Machine-learning estimates, not calculations

[ML-predicted HSE06] zircon (ZrSiO4), one Mg atom in place of a host Zr atom with S substituting for O as its nearest neighbour: charge-neutral pair binding energy = 3.46 eV
[ML-HSE06] fluorite CaF2, +3 state of the Lu interstitial: diffusion barrier = 2.84 eV
[ML-estimated r2SCAN] tetragonal ZrO2, C_O-V_O pair in the +2 charge state: migration barrier = 1.38 eV
[estimated HSE06] zinc-blende GaAs in F-43m, nearest-neighbour configuration of one Mo atom in place of a host Ga atom and Te occupying one As site: complex binding energy for total charge +2 = -0.13 eV
[ML-predicted HSE06] 4H-SiC, Sn on C's site next to interstitial F: binding energy (positive if they attract) (Sn_C(+2) + F_i(+1) → Sn_C–F_i(+3)) = 0.75 eV
[ML-estimated DFT-HSE06] ferroelectric orthorhombic HfO2, interstitial vanadium paired with interstitial sodium (remark: shallow levels aren't counted): transition level above valence band (-2/-4) = 6 eV
[estimated r2SCAN] Ga2O3 in C2/m, Sr migration by the vacancy mechanism, β-phase, on Ga's site, paired with a vacancy of Ga, charge -4: rate-limiting migration barrier = 2.42 eV
[ML-predicted r2SCAN] TiO2, interstitially diffusing Mo in charge state +4, anatase: kinetic barrier to long-range diffusion = 1.72 eV
[ML-HSE06] wurtzite ZnO in P63mc, complex of substitutional sodium on the zinc sublattice and a chromium atom at an interstitial site (remark: shallow levels aren't counted): E(+1/0) − E_VBM = 2.07 eV
[ML-predicted HSE06] diamond, Be substituting for C next to an extra, interstitial Fe atom: binding energy (positive if they attract) (Be_C(0) + Fe_i(+2) → Be_C–Fe_i(+2)) = 4.27 eV
[ML-HSE06] silicon, Te on Si's site next to interstitial Cr: stabilization energy of the pair in Te_Si(+1) + Cr_i(+1) → Te_Si–Cr_i(+2) = 0.17 eV
[surrogate HSE06] wurtzite GaN, one Re atom in place of a host Ga atom directly beside substitutional P on the N site (remark: shallow levels aren't counted): thermodynamic charge transition level (+2/+1) from the valence band = 1.59 eV
[estimated HSE06] Hf0.5Zr0.5O2 in hafnia's polar orthorhombic form, with Hf and Zr in alternate (001) planes, one Mn atom in an interstitial position as a nearest neighbour of a single W atom replacing Hf: association energy for W_Hf(-2) + Mn_i(-1) → W_Hf–Mn_i(-3) = 1.03 eV
[surrogate HSE06] h-BN in P63/mmc, Na on the B sublattice paired with substitutional C on the B site at nearest-neighbour distance: binding energy (positive if they attract) (C_B(+1) + Na_B(0) → C_B–Na_B(+1)) = 1.25 eV
[ML-HSE06] zircon-type HfSiO4, interstitial iron beside zirconium at a silicon site: binding energy (Fermi level at mid-gap) = 0.35 eV
[surrogate HSE06] GaSb, mobile interstitial Ni in the +1 charge state, zinc-blende: hopping barrier for long-range diffusion = 0.26 eV
[estimated HSE06] SiGe, ordered as zinc blende (the real alloy is random), nearest-neighbour configuration of one Bi atom in place of a host Si atom and Sb on the Si sublattice: neutral binding energy = 0.34 eV
[ML-HSE06] bulk 2H-WSe2, W vacancy beside Al substituting for W: binding energy (positive if they attract) (between neutral defects) = 1.34 eV
[surrogate HSE06] rutile GeO2 in P42/mnm, complex of a P_O substitution and a Cl atom at an interstitial site: binding energy (positive if they attract) (P_O(0) + Cl_i(+1) → P_O–Cl_i(+1)) = 0.91 eV
[surrogate HSE06] wurtzite AlN, nearest-neighbor pair of silicon in place of one aluminum atom and a silver atom occupying an aluminum site: binding energy of the -1 complex = 1.21 eV
[ML-HSE06] β-Si3N4 in P63/m, Si at a N site next to Sn in place of one Si atom: binding energy (positive if they attract) (Si_N(+2) + Sn_Si(0) → Si_N–Sn_Si(+2)) = 2 eV
[ML-estimated HSE06] hexagonal La2O3, N_O-F_i complex (remark: shallow levels aren't counted): ε(+4/+3) above the valence band maximum = 1.44 eV
[surrogate HSE06] In0.5Ga0.5As, with In and Ga in alternate (001) planes (the real alloy is mostly random), extra, interstitial chromium atom beside silicon on the gallium site: binding energy (positive if they attract) (Si_Ga(+1) + Cr_i(+1) + e⁻ → Si_Ga–Cr_i(+1)) = -0.16 eV
[ML-estimated HSE06] zinc-blende InP in F-43m, Re on In's site next to interstitial Be: binding energy associated with Re_In(0) + Be_i(+2) → Re_In–Be_i(+2) = 0.4 eV
[ML-HSE06] rock-salt MgO, first-neighbour pair formed by an empty O lattice site and a vacancy on the O sublattice: association energy for v_O(+2) + v_O(+2) → v_O–v_O(+4) = -1.38 eV
[surrogate HSE06] zinc-blende CdTe, nearest-neighbor pair of an extra, interstitial nitrogen atom and cadmium in place of one tellurium atom: binding energy (positive if they attract) (Fermi level at the conduction band's bottom) = 0.84 eV
[estimated HSE06] α-quartz SiO2, complex of As substituting for O and a K interstitial: binding energy with the Fermi level at the valence band's top = -0.94 eV
[surrogate HSE06] InGaZnO4 in P2/m, Mg on Ga's site next to Sn on Ga's site, an ordered alloy: Fermi-level-dependent binding energy at mid-gap = 0.45 eV
[surrogate r2SCAN] WS2 in P63/mmc, Sb migration by the interstitial mechanism, bulk 2H, charge 0: migration barrier = 0.95 eV
[estimated HSE06] YOF in R-3m, interstitial Pt carrying total charge +2, rhombohedral: migration barrier = 1.91 eV
[surrogate r2SCAN] zinc-blende GaP, interstitial Co in the +2 charge state: migration barrier = 0.71 eV
[estimated HSE06] bixbyite In2O3, C on O's site next to interstitial Li (remark: shallow levels aren't counted): CBM-referenced depth of ε(+3/+1) = 0.28 eV